| Formula | Method | Remark | Young's modulus [GPa] |
|---|---|---|---|
| a-Ge9Sb27Te64 | ML-r2SCAN+rVV10 | a learned potential made the glass | 21.1 |
| Ni58Y25Ta17 amorphous alloy | ML-r2SCAN | a learned potential made the glass; the modulus is about 15% above a fully relaxed glass's | 81 |
| a-(SiO2)0.461(ZrO2)0.416(B2O3)0.124 | ML-r2SCAN+rVV10 | a learned potential made the glass | 72 |
| amorphous As31Ge18Te39Se12 | ML-r2SCAN+rVV10 | a learned potential made the glass | 20.9 |
| Mg53Ni15P32 amorphous alloy | ML-r2SCAN | a learned potential made the glass; the modulus is about 15% above a fully relaxed glass's | 71 |
| a-(Nb2O5)0.8(Ta2O5)0.2 | ML-r2SCAN+rVV10 | a learned potential made the glass | 68 |
| a-Ga18As17Se65 | ML-r2SCAN+rVV10 | a learned potential made the glass | 20.5 |
| amorphous Si70Pb22Co8 oxide | ML-r2SCAN+rVV10 | a learned potential made the glass | 50.8 |
| a-Si7Se54S39 | ML-r2SCAN+rVV10 | a learned potential made the glass | 10.6 |
| a-(Nb2O5)0.96(La2O3)0.04 | ML-r2SCAN+rVV10 | a learned potential made the glass | 64 |
| a-(Ga2O3)0.63(Al2O3)0.37 | ML-r2SCAN+rVV10 | a learned potential made the glass | 130 |
| a-(Ta2O5)0.626(TeO2)0.374 | ML-r2SCAN+rVV10 | a learned potential made the glass | 80 |